Formula & Symmetry & Case & Functional & Remark & Result \\
\hline
Sr3Co2Zn2 & C2/m & - & ML-r2SCAN & - & resistivity times mean free path along best axis 23 ×10⁻¹⁶ Ω m² \\
LaPd4Ag & F-43m & - & ML-r2SCAN & - & plasmonic quality −ε1/ε2 at 633 nm 0.1 \\
SnMoO3 & P-1 & - & ML-r2SCAN+rVV10 & - & wavelength (dip in reflectance) 494 nm \\
Na6CaBr8 & Fm-3m & - & ML-r2SCAN+rVV10 & - & distance to the next valence band 0.00 eV \\
WRuRhPt & Pmmm & - & ML-r2SCAN & - & mean interband ε2 from 800 to 2500 nm 58 \\
MgSb2O6(001) covered by TiSe(10-10), fit 2 & - & - & ML-r2SCAN+rVV10 & - & interface dipole -1.5 eV \\
amorphous Sn54Ga20Hf18In8 oxide & - & - & ML-r2SCAN+rVV10 & a learned potential made the glass & mean coordination of the cations 5.7 \\
Ca2IrZn3Ge4 & P-4m2 & - & ML-r2SCAN & - & reflectance (450 nm) 49 % \\
Mo2GeO5 & Cmcm & - & ML-r2SCAN & - & elastic constant (C33) 295 GPa \\
Rb2BaNi4 & Immm & - & ML-r2SCAN & - & volume 28 Å³ per atom \\
Sr6Sn2NH & Fm-3m & - & ML-r2SCAN + spin-orbit coupling & - & r2SCAN gap with the coupling 0.3 eV \\
PbInSeI & R3m & - & ML-r2SCAN + spin-orbit coupling & - & conduction spin splitting coefficient α 1.286 eV Å \\
K2MgSiS4 & I-42m & - & ML-r2SCAN & - & zero point energy 42 meV/atom \\
Cu3BSb4 & I-42m & - & ML-r2SCAN & - & magnetic moment 0.00 μB per atom \\
Lu5RhS4 & I4/m & - & ML-r2SCAN+rVV10 & - & unscreened plasma energy of free electrons 2.9 eV \\
Gd3HfTa3Sn6O26 & P21/c & - & ML-r2SCAN & - & predicted least direct gap with spin-orbit coupling 3.6 eV \\
AgCuCdSiS4 & I-4 & hydrogen at an interstitial site (H_i), at the chemical potential limit most favorable to the defect & ML-r2SCAN with HSE06 band edges & further charges may be stable & formation energy with Fermi level at valence band top (charge -1) 3.5 eV \\
IrCoC & Pnma & - & ML-r2SCAN & - & spin polarisation of current 8 % \\
Y3ScO4I4 & Amm2 & - & ML-r2SCAN+rVV10 & - & distance to the next valence band 0.07 eV \\
Cs3AlSe3 & C2/m & - & ML-r2SCAN+rVV10 shifted to the HSE06 gap & - & refractive index at long wavelengths 2.0 \\
Sr3Y2Nb2Ga3Si3 & R3m & - & ML-r2SCAN & - & density 4.9 g/cm³ \\
Hf2Ag10H12ClF7 & P31m & - & ML-r2SCAN & - & size of hydrostatic d 1.4 pC/N \\
In4Si & P-3m1 & - & ML-r2SCAN & - & elastic constant (C33) 63 GPa \\
Y4BeGa16Co3Pt2 & I4/m & - & ML-r2SCAN & - & states at the Fermi level 0.30 per eV per atom \\